Surrogate-model predictions

Mg2Zn7Te9 (magnesium zinc telluride) (C2/c, monoclinic) by ML-r2SCAN shifted to the HSE06 gap+SOC -> onset of direct absorption at 10 per μm 3.23 eV
CuCs5S8 (F-43m) by ML-r2SCAN shifted to the HSE06 gap -> onset of direct absorption at 10 per μm 2.04 eV
C2H4F2O6Ba2Te2 (C2/c, monoclinic) by ML-r2SCAN shifted to the HSE06 gap+SOC -> onset of direct absorption at 10 per μm 4.71 eV
Au3O4F (Cc) by ML-r2SCAN+rVV10 shifted to the HSE06 gap -> onset of direct absorption at 10 per μm 2.81 eV
PbHf3O4F6 (Fm-3m, cubic) by ML-r2SCAN shifted to the HSE06 gap+SOC -> onset of direct absorption at 10 per μm 5.51 eV
ordered LiInTe1.5Se0.5 (C2, monoclinic) by ML-r2SCAN+rVV10 shifted to the HSE06 gap -> onset of direct absorption at 10 per μm 2.92 eV
Cs2KNbTe4 (I-42m) by ML-r2SCAN+rVV10 shifted to the HSE06 gap -> onset of direct absorption at 10 per μm 2.21 eV
KH3F4 (R-3c, rhombohedral) by ML-r2SCAN shifted to the HSE06 gap -> onset of direct absorption at 10 per μm 10.55 eV
Tb6PbV2O16 (terbium lead vanadium oxide) (C2, monoclinic) by ML-r2SCAN shifted to the HSE06 gap -> onset of direct absorption at 10 per μm 4.28 eV
CuWO4 (copper tungstate) (I41md, tetragonal) by ML-r2SCAN+U shifted to the HSE06 gap -> onset of direct absorption at 10 per μm 3.48 eV
Lu2GeO5 (Pnma, orthorhombic) by ML-r2SCAN shifted to the HSE06 gap -> onset of direct absorption at 10 per μm 6.43 eV
Cs28KTl8Br39 (Cmmm) by ML-r2SCAN shifted to the HSE06 gap -> onset of direct absorption at 10 per μm 4.24 eV
CsNi2SbO6 (R3, rhombohedral) by ML-r2SCAN+U shifted to the HSE06 gap -> onset of direct absorption at 10 per μm 2.30 eV
Fr2TlAlF6 (francium thallium aluminum fluoride) (Fm-3m, cubic) by ML-r2SCAN shifted to the HSE06 gap -> onset of direct absorption at 10 per μm 6.70 eV
EuAl2S4 (europium thioaluminate) (Pnma, orthorhombic) by ML-r2SCAN shifted to the HSE06 gap -> onset of direct absorption at 10 per μm 3.73 eV
ZnKBrCl2 (P21/m) by ML-r2SCAN+rVV10 shifted to the HSE06 gap -> onset of direct absorption at 10 per μm 6.19 eV
CoRuF6 (cobalt ruthenium fluoride) (P312, trigonal) by ML-r2SCAN shifted to the HSE06 gap -> onset of direct absorption at 10 per μm 3.31 eV
RbSc4Tl3Co4F24 (P1, triclinic) by ML-r2SCAN+rVV10 shifted to the HSE06 gap -> onset of direct absorption at 10 per μm 6.38 eV
Ga2(HAsO3)3 (P63/m, hexagonal) by ML-r2SCAN shifted to the HSE06 gap -> onset of direct absorption at 10 per μm 6.44 eV
Rb8P2Se (Immm, orthorhombic) by ML-r2SCAN+rVV10 shifted to the HSE06 gap -> onset of direct absorption at 10 per μm 2.16 eV
CaGa6Mo4O22 (P21/c) by ML-r2SCAN shifted to the HSE06 gap -> onset of direct absorption at 10 per μm 5.21 eV
Np8SbP7F56 (P21, monoclinic) by ML-r2SCAN shifted to the HSE06 gap -> onset of direct absorption at 10 per μm 5.65 eV
FrTlAl2Br8 (francium thallium aluminum bromide) (R-3, rhombohedral) by ML-r2SCAN shifted to the HSE06 gap+SOC -> onset of direct absorption at 10 per μm 5.09 eV
C14H12FNO2S (P-1, triclinic) by ML-r2SCAN+rVV10 shifted to the HSE06 gap -> onset of direct absorption at 10 per μm 4.43 eV